compound; theory; interlayer distance at the interface [Å]
interface between Cu(001) and KTaO3(110); ML-r²SCAN+rVV10; 1.6
interface between W(110) and VSi2(11−21); ML-r²SCAN+rVV10; 2.0
interface between Ti(0001) and baddeleyite-type ZrO2(−111); ML-r²SCAN+rVV10; 1.1
interface between In(101) and Mg-terminated KMgF3(001); ML-r²SCAN+rVV10; 3.0
interface between Cr(110) and Ta-terminated Ta2B(001); ML-r²SCAN+rVV10; 2.4
interface between Ni(111) and Ta-terminated Ta2B(001); ML-r²SCAN+rVV10; 2.1
interface between TiN(001) and TiAl-terminated Ti3AlC(001); ML-r²SCAN+rVV10; 2.2
interface between Ir(111) and ZnWO4(010); ML-r²SCAN+rVV10; 2.1
Pd(111) on CaWO4(001) (scheelite structure); ML-r²SCAN+rVV10; 2.2
interface between Tl(0001) and Si2N2O(010); ML-r²SCAN+rVV10; 2.2
interface between Pt(001) and Zr-terminated CaZrO3(010); ML-r²SCAN+rVV10; 2.1
interface between Sb(0001) and zinc blende-type BN(110); ML-r²SCAN+rVV10; 3.0
CuAu(101) on PbWO4(001) (scheelite structure); ML-r²SCAN+rVV10; 2.2
interface between Au(111) and ZrC(110); ML-r²SCAN+rVV10; 2.1
interface between W(110) and Sr-terminated SrMoO3(001); ML-r²SCAN+rVV10; 2.5
interface between Ta(110) and SrO(110); ML-r²SCAN+rVV10; 2.3
interface between NiAl(110) and Ta2Si(112); ML-r²SCAN+rVV10; 1.9
interface between Ga(010) and baddeleyite-type HfO2(111); ML-r²SCAN+rVV10; 1.7
interface between Ni(111) and V2C(110); ML-r²SCAN+rVV10; 1.6
interface between Co(0001) and Ta2C(01−12); ML-r²SCAN+rVV10; 1.8
Pb(111) on LiF(001) (rock salt structure); ML-r²SCAN+rVV10; 3.4
interface between Mo(110) and WO3(−101); ML-r²SCAN+rVV10; 1.2
interface between Pb(111) and MoO2(100); ML-r²SCAN+rVV10; 2.3
interface between Sb(0001) and Sn-terminated Zr2SnC(0001); ML-r²SCAN+rVV10; 2.8
interface between Ga(010) and C54-type TiSi2(111); ML-r²SCAN+rVV10; 1.5
interface between Zr(0001) and ZnF2(100); ML-r²SCAN+rVV10; 1.2
interface between NiAl(110) and ε-TaN-type TaN(11−20); ML-r²SCAN+rVV10; 1.9
interface between Mo(110) and SrO-terminated SrTiO3(001); ML-r²SCAN+rVV10; 2.4
interface between Ta(110) and LaGaO3(120); ML-r²SCAN+rVV10; 1.3
Ag(001) on Sc2O3(110) (bixbyite structure); ML-r²SCAN+rVV10; 2.2
Pd(001) on Si-ended CoSi(111) (FeSi structure); ML-r²SCAN+rVV10; 1.2
interface between Pb(111) and SrSnO3(001); ML-r²SCAN+rVV10; 2.2